1. FeGa3 (I4/mmm), Ga_Fe + Fe_Ga antisite pair, charge: 0: ML-r2SCAN meta-GGA close anti-site pair energy 1.8 eV